Rough figures, taken from calculations and perturbed at random

2H-MoS2, V_Mo defect and Nb on the Mo sublattice side by side / approximate HSE06 (remark: Nb_Mo–v_Mo(-3) may not be converged) / ε(-2/-3) referenced to the valence band edge: 0.79 eV
crystalline InGaZnO4, with Ga and Zn ordered in rows, Al_Zn substitution next to a F_i interstitial / approximate HSE06 (remark: the host may rearrange around Al_Zn–F_i(+1)) / transition level above valence band (+1/0): 0.97 eV
β-Ga2O3, N on O's site next to Zn on Ga's site / approximate HSE06 (remark: N_O–Zn_Ga(+1) is lower with its parts further apart; N_O–Zn_Ga(+1) has rearranged away from the named sites; the host may rearrange around N_O–Zn_Ga(+1)) / +2/+1 level relative to the VBM: 1.24 eV
h-BN [P63/mmc], Al on B's site next to O on N's site / approximate HSE06 / ε(+1/0) − E_V: 4.09 eV
ceria (CeO2) [Fm-3m], Sc replacing a Ce atom / approximate HSE06 (remark: the host may rearrange around Sc_Ce(+1); the host may rearrange around Sc_Ce(+2)) / +2/+1 level relative to the VBM: 0.34 eV
sapphire (Al2O3), nearest-neighbor pair of Zn on the Al site and substitutional Hf on the Al sublattice / approximate HSE06 / +1/0 charge-state transition energy above the VBM: 0.73 eV
HfZrO4 [Pc], single O interstitial as a nearest neighbour of the Ta-on-Hf substitution, an ordered alloy / approximate HSE06 (remark: the host may rearrange around Ta_Hf–O_i(-4); some electrons of Ta_Hf–O_i(-4) may be the host's own; the host may rearrange around Ta_Hf–O_i(-7); Ta_Hf–O_i(-7) may not be converged; some electrons of Ta_Hf–O_i(-7) may be the host's own) / -4/-7 level, VBM-referenced: 4.84 eV
β-Si3N4, Hf on Si's site next to Mg on Si's site / approximate HSE06 / transition level above valence band (0/-1): 0.78 eV
hafnon, HfSiO4, nearest-neighbor pair of yttrium at a hafnium site and yttrium at a hafnium site / approximate HSE06 / ε(0/-1) referenced to the valence band edge: -0.11 eV
hexagonal GaN, interstitial N / approximate HSE06 / transition level above valence band (0/-1): 3.27 eV
monoclinic HfO2, In at a Hf site paired with La on the Hf site / approximate HSE06 (remark: the host may rearrange around In_Hf–La_Hf(+2); the host may rearrange around In_Hf–La_Hf(+1); a lower state of In_Hf–La_Hf(+1) may be missing) / +2/+1 thermodynamic level (from VBM): 0.24 eV
ZB GaAs, B on Ga's site next to O on As's site / approximate HSE06 / +1/-1 level, VBM-referenced: 1.21 eV
hexagonal La2O3, complex of Zr on the La sublattice and Sr on the La sublattice at nearest-neighbour separation / approximate HSE06 (remark: the host may rearrange around Sr_La–Zr_La(-1)) / ε(0/-1) above the valence band maximum: 5.33 eV
4H-SiC [P63mc], O at a C site / approximate HSE06 / energy of the +2/+1 transition above the valence band top: 1.8 eV
wurtzite AlN, Sc_Al-Si_Al pair / approximate HSE06 / transition level above valence band (0/-1): 4.81 eV
cubic BAs [F-43m], As_B-As_B complex / approximate HSE06 (remark: at or just beyond a band edge in HSE06) / transition level above valence band (0/-1): 2.65 eV